ML-r²SCAN+rVV10 predicts that amorphous Ge₉Te₇₃Ag₁₈ (remark: a learned potential made the glass) has a density of 6.33 g/cm^3.